Output of a DFT surrogate for materials that may not exist

[ML-DFT-r2SCAN] tetragonal Fe8Ga intermetallic (space group I4/mmm): formation energy from the elements = -0.03 eV per atom
[ML-DFT-r2SCAN] orthorhombic Pd4Si (palladium silicide) (space group Fdd2): formation energy from the elements = -0.46 eV per atom